Estimated by a model fitted to DFT

{"formula": "4H-carborundum", "case": "nearest-neighbor O_C–Li_i pair", "xc": "estimated HSE06 hybrid DFT", "complex binding energy (positive = bound) for O_C^+2 + Li_i^+1 → (O_C–Li_i)^+3 [eV]": -0.86}